# Predictions of a model fitted to DFT (not calculations)

At the ML-HSE level, V(C₄H₄P₈)(SCP)₂·2H₂O (space group No. 2) shows a high-frequency relative permittivity of 4.2.

At the ML-r2SCAN+rVV10 level, amorphous Ti/Hf-doped La₂O₃ (17 cation % Ti and 6 cation % Hf) (remark: a learned potential made the glass) shows a Young's modulus of elasticity of 87 GPa.

According to ML-r2SCAN+rVV10, ordered NaMg₀.₅Cd₀.₅Sb (space group No. 115) has a hole eff. mass of 0.4 mₑ.

According to an ML model of a dielectric-dependent hybrid + spin-orbit coupling, the junction between SrZr₀.₂₅Sn₀.₇₅O₃ and K₀.₅Ag₀.₅Ta₀.₂₅Nb₀.₇₅O₃ on a (001) Ba₀.₅Pb₀.₅HfO₃ substrate (remark: this method failed a lab check) has a valence band lineup (SrZr₀.₂₅Sn₀.₇₅O₃ measured from K₀.₅Ag₀.₅Ta₀.₂₅Nb₀.₇₅O₃) of -0.9 eV.

At the ML model of a dielectric-dependent hybrid + spin-orbit coupling level, Ca0.5Pb0.5TiO3/PbTiO3 on K0.5Ag0.5Ta0.75Sb0.25O3(001) (remark: this method failed a lab check) shows a valence band lineup (Ca₀.₅Pb₀.₅TiO₃ measured from PbTiO₃) of 0.1 eV.

At the ML-r2SCAN with HSE06's shift level, amorphous As72B18Sr10 oxide (remark: a learned potential made the glass; this method failed a lab check) shows an estimated Eg (Tauc) of 4.7 eV.

At the ML-r²SCAN level, BiB3O6 (space group Pca21) shows a high-frequency relative permittivity of 4.1.

According to ML-DD-RSH-CAM, Sb on the Sn site (Sb_Sn) in SbSnVO₄ (space group No. 63) (remark: further charges may be stable) has an ε(0/+1) − Ev of 1.5 eV.

According to ML-r2SCAN+rVV10, the (310) face of Ir₂ZnS₄ (space group No. 227) has a surface energy per unit area of 1.4 J/m².

At the ML-r2SCAN with HSE06 band edges level, an O vacancy (V_O) in AlAg₂BO₄ (space group No. 82) (remark: further charges may be stable) shows an ε(-1/0) − Ev of 2.6 eV.

At the ML-r²SCAN level, Cr₂Ca₅O₇ (space group No. 2) shows a high-frequency relative permittivity of 4.4.

At the ML-HSE level, a F vacancy (V_F) in RhAg₃F₆ (space group No. 33) (remark: further charges may be stable) shows an ε(-1/0) − Ev of 1.9 eV.

At the ML-r2SCAN+rVV10 level, Sr₃Te₂S (space group No. 164) (at a temperature of 300 K) shows a lattice thermal conductivity κ_pure of isotopically pure material of 5 W/(m·K).

At the ML-r²SCAN level, the (110) face of TiZr₅N₆ (space group No. 216) shows a work function of 2.7 eV.

According to ML-r²SCAN, Ga₃Nb₇ (space group No. 12) has an E_f of -0.3 eV per atom.

According to ML-r²SCAN, Sr₄LiB₃N₆ (space group No. 229) has an E_f of -1.3 eV per atom.

According to ML-HSE, VLaO₄ (space group No. 141) has a high-frequency relative permittivity of 3.6.

At the ML-r2SCAN+rVV10 with HSE06 band edges level, the LaInO₃(100)–Al(111) interface shows an n-type Schottky barrier of 0.9 eV.

At the ML-r²SCAN level, the (114) face of Zr₅Ge₃ (space group No. 140) shows a work function of 3.7 eV.

According to ML-r2SCAN+rVV10, the (001) face of InSrRbAs₂ (space group No. 119) has a valence band maximum below the vacuum level of 2.1 eV.

At the ML-r2SCAN+U level, NiMgNd₂O₆ (space group No. 148) (remark: 4f levels left out) shows an estimated band gap Eg of 1.8 eV.

According to an ML model of a dielectric-dependent hybrid + spin-orbit coupling, the junction between β-Ga₂O₃ and β-Al₁.₂₅In₀.₅Ga₀.₂₅O₃ on a (010) β-AlGaO₃ substrate (remark: this method failed a lab check) has a valence band lineup (β-Ga₂O₃ measured from β-Al₁.₂₅In₀.₅Ga₀.₂₅O₃) of 0.1 eV.

According to ML-r²SCAN, Fe7CoGe32P32 (space group I4/mcm) has an E_f of -0.1 eV per atom.

According to ML-r2SCAN+rVV10, InSe monolayer on a PdTe₂ electrode has a work of adhesion W_adh for rigid separation of 0.3 J/m².